Estimated by a model fitted to DFT

formula  space group  case  functional  remark  result
InGaZnO4  P2/m  Ba on Ga's site next to interstitial Co, an ordered alloy  estimated HSE06  -  binding energy E_b for Ba_Ga^{×} + Co_i^{••} -> (Ba_Ga-Co_i)^{••} (positive = bound) 0.7 eV
Ge  -  B–Sr defect pair (B_Ge–Sr_Ge)  ML-predicted HSE06  shallow levels aren't counted  ε(-2/-1) − E_v 0.6 eV
Si  -  In–K defect pair (In_Si–K_Si)  surrogate HSE06  shallow levels aren't counted  ε(0/+1) − E_v 0.4 eV
monoclinic Ga2O3  -  Sc–vacancy defect pair (Sc_Ga–V_Ga)  ML-predicted HSE06  -  binding energy E_b for Sc_Ga^{×} + V_Ga′′′ -> (Sc_Ga-V_Ga)′′′ (positive = bound) 0.17 eV
4H-SiC  P63mc, no. 186  Co diffusing interstitially, +1 charge state  surrogate HSE06  -  migration barrier 2.23 eV
baddeleyite (ZrO2)  -  S–vacancy defect pair (S_O–V_Zr)  ML-HSE06  -  binding energy E_b for S_O^{••••} + V_Zr^{×} -> (S_O-V_Zr)^{••••} (positive = bound) 7.23 eV
monoclinic HfO2  P21/c  interstitial Cr next to interstitial Cu  estimated HSE06  shallow levels aren't counted  ε(-3/-2) − E_v 5.63 eV
alpha-Al2O3  R-3c  B on Al's site next to Fe on Al's site  surrogate HSE06  shallow levels aren't counted  ε(-2/-1) − E_v 7.23 eV
alpha-quartz SiO2  P3221  Mg on Si's site next to interstitial Be  estimated HSE06  -  binding energy E_b for Mg_Si^{×} + Be_i^{••} -> (Mg_Si-Be_i)^{••} (positive = bound) 2.09 eV
hexagonal La2O3  -  Se–Y defect pair (Se_O–Y_La)  ML-HSE06  shallow levels aren't counted  ε(0/+2) − E_v 1.75 eV
GaN  -  As–Cl defect pair (As_N–Cl_N)  ML-estimated HSE06  -  binding energy E_b for As_N^{×} + Cl_N^{×} -> (As_N-Cl_N)^{×} (positive = bound) 0.15 eV
CuAu-I ordered InGaAs2  P-4m2  Hf on In's site next to N on As's site, an ordered alloy  estimated HSE06  -  binding energy E_b for Hf_In^{•} + N_As^{×} + 2 e⁻ -> (Hf_In-N_As)′ (positive = bound) 0.09 eV
ZnO  -  Pd diffusing interstitially, +2 charge state  estimated r2SCAN  -  migration barrier 0.98 eV
beta-Si3N4  -  Ga–Na defect pair (Ga_N–Na_Si)  ML-predicted HSE06  shallow levels aren't counted  ε(0/+1) − E_v 1.72 eV
zinc-blende ZnS  F-43m, no. 216  P–Sc defect pair (P_Zn–Sc_Zn)  ML-HSE06  -  binding energy E_b for P_Zn′ + Sc_Zn^{•} -> (P_Zn-Sc_Zn)^{×} (positive = bound) 0.86 eV
hexagonal GeO2  -  Te–Y defect pair (Te_O–Y_Ge)  ML-estimated HSE06  -  binding energy E_b for neutral defects (positive = bound) 2.05 eV
wurtzite AlN  P63mc  C on N's site next to K on Al's site  ML-HSE06  shallow levels aren't counted  ε(+1/+2) − E_v 1.68 eV
ZrHfO4  Pc, no. 7  Al–Cu defect pair (Al_Zr–Cu_Zr), an ordered alloy  estimated HSE06  -  binding energy E_b for Al_Zr′ + Cu_Zr′′ -> (Al_Zr-Cu_Zr)′′′ (positive = bound) 0.19 eV
GaAs  -  Fe diffusing interstitially, neutral  ML-r2SCAN  -  migration barrier 0.49 eV
bixbyite Sc2O3  Ia-3, no. 206  Mo diffusing interstitially, +3 charge state  ML-r2SCAN  -  migration barrier 2.09 eV
BeO  P63mc  Se migration by the vacancy mechanism, wurtzite, on O's site, paired with a vacancy of O, charge 0  ML-estimated r2SCAN  -  migration barrier 5.1 eV
In2O3  Ia-3  Sb migration by the vacancy mechanism, bixbyite, on In's site, paired with a vacancy of In, charge -1  surrogate r2SCAN  -  migration barrier 2.82 eV
zinc-blende GaP  F-43m  Ga on P's site next to interstitial Be  ML-estimated HSE06  shallow levels aren't counted  ε(0/+1) − E_v 0.41 eV